Neural-network predictions for real and hypothetical materials (not simulated directly).

Crystal & Symmetry & Method & Elastic constant (C33) [GPa] \\
\hline
Sr5LaN4 & C2/m & ML-r2SCAN & 76 \\
AlGaSc2N & P4/mmm, No. 123 & ML-r2SCAN+rVV10 & 246 \\
Ni4Ti2HfP4 & Pm, No. 6 & ML-r2SCAN & 317 \\
La2NbO4 & P4/n & ML-r2SCAN & 210 \\
Au9Ni2Al7Nb2 & P4/mmm, No. 123 & ML-r2SCAN & 194 \\
Ga2TeS2 & I41md, No. 109 & ML-r2SCAN+rVV10 and r2SCAN & 65 \\
In2Sc3Ge10 & Pca21, No. 29 & ML-r2SCAN & 130 \\
InIr5P & P4/mmm, No. 123 & ML-r2SCAN & 413 \\
Ca3P4 & Fdd2, No. 43 & ML-r2SCAN & 101 \\
Nb14BaPt & P4/mmm & ML-r2SCAN & 178 \\
Ga4AuIr5 & P4/mmm, No. 123 & ML-r2SCAN & 314 \\
NiCaBa & P21/m, No. 11 & ML-r2SCAN+rVV10 & 23 \\
PGe5 & Cmmm & ML-r2SCAN & 133 \\
Ga12Ni4Eu3 & P63/mmc, No. 194 & ML-r2SCAN & 167 \\
MnSr2TeO6 & I4/m, No. 87 & ML-r2SCAN+U & 209 \\
Ga8IrZr2 & Pm, No. 6 & ML-r2SCAN & 179 \\
Ba2Zn3F10 & C2/m & ML-r2SCAN+U & 119 \\
Al6Hg10F & I-42m, No. 121 & ML-r2SCAN & 78 \\
Ti3ZrTe8 & R-3m, No. 166 & ML-r2SCAN+rVV10 & 28 \\
MoRuLa & Imma, No. 74 & ML-r2SCAN & 173 \\
TlHSeO4 & P21/m, No. 11 & ML-r2SCAN & 35 \\
SnFeAg2Te4 & I-42m, No. 121 & ML-r2SCAN+rVV10 & 56 \\
La4SbPS2 & P2/m, No. 10 & ML-r2SCAN+rVV10 & 113 \\
BiCaTe2F & P4/nmm, No. 129 & ML-r2SCAN+rVV10 & 62 \\
SnIn4Sr5 & P4/mmm, No. 123 & ML-r2SCAN & 45 \\
Ba8HGa2 & C2/m, No. 12 & ML-r2SCAN & 21 \\
Fe8Ge2S3 & Pmmn, No. 59 & ML-r2SCAN & 132 \\
CdHg2Se2O & Cmc21, No. 36 & ML-r2SCAN+rVV10 & 80 \\
GaMgCo & P63/mmc, No. 194 & ML-r2SCAN & 139 \\
Co19Ge12 & C2, No. 5 & ML-r2SCAN & 282 \\
MnAg2S3 & Fdd2, No. 43 & ML-r2SCAN & 69 \\
Zr6Si2Sb3Pd6 & P4/mmm & ML-r2SCAN & 203 \\